Estimates, from a fitted model

Columns: ML-estimated Debye temperature [kelvins]; ML-estimated bulk modulus [GPa]; ML-estimated atomic volume [Å³ per atom]; ML-estimated formation enthalpy [eV per atom]
Sr2Co2InP is 267, 59, 22.4, -0.52
HfSiNi is 437, 182, 14.60, -0.9
Mn$_{2.15}$Ir$_5$B$_{1.98}$P$_{0.02}$ is 294, 265, 12.32, -0.35
NbCGa$_2$ is 460, 150, 14.17, -0.41
Sc$_3$B$_2$Ru$_8$ is 406, 241, 13.73, -0.47
Yb$_5$SiSn$_2$ is 200, 52, 27.2, -0.75
YSrAsO is 323, 74, 21.9, -2.5
NdSiAu is 261, 101, 21.5, -0.9
Ta$_2$Mg$_2$O$_7$ is 477, 153, 11.64, -3.1
Ce$_{0.96}$Y$_{0.04}$ is 136, 21.0, 33.1, -0.08
CuSbS is 255, 63, 22.1, -0.22
Ba0.855Sr0.095Fe4As12 is 392, 115, 17.50, -0.35
ZrMoHf is 225, 130, 20.3, -0.14
F$_2$ is 157, 4.01, 15.15, -0.22
Y$_2$Zr$_2$O$_7$ (yttrium zirconate) is 582, 167, 13.08, -3.8
BaCo(SiO3)2 is 435, 80, 13.23, -2.9
TiTaNdC$_3$ is 518, 197, 13.08, -0.74
Ni$_{34}$Fe$_{19}$Rh$_9$Cr$_{19}$Co$_{19}$ is 430, 176, 11.84, -0.09
Pt$_3$W is 298, 292, 14.91, -0.24
Zr2Zn3Ge (P63/mmc) is 390, 118, 16.93, -0.57
Sr2Y3(PO)2 is 350, 83, 21.1, -2.3
Cu2PbSnSe4 is 189, 42.5, 25.0, -0.37
Mg2ScSbO6 is 642, 166, 10.91, -2.9
Nb$_3$GaS$_6$ is 328, 84, 19.25, -1.1
triclinic O$_8$HCrF$_5$N$_2$ (#2) is 224, 11.6, 12.97, -0.8
Nb0.88Hf0.12 is 243, 159, 18.49, -0.05
IrSm is 202, 119, 20.9, -0.64
MnGeC$_5$Cl$_3$O$_5$ is 209, 12.4, 20.4, -0.9
Se2V2PO3 is 297, 58, 15.84, -1.7
Ga$_{0.96}$Hg$_{0.04}$Sb$_{0.95}$Te$_{0.05}$ is 253, 56, 28.7, -0.21
Mn$_{1.4}$V$_{0.6}$Al$_{20.2}$ is 478, 89, 16.20, -0.12
hexagonal Ta$_{1.28}$Mn$_{1.72}$ (#194) is 355, 187, 13.92, -0.16